Surrogate-model predictions

crystal  space group  case  theory  migration barrier [eV]
polar orthorhombic hafnium(IV) oxide  No. 29  Te interstitial migration, q=0  surrogate r2SCAN  1.06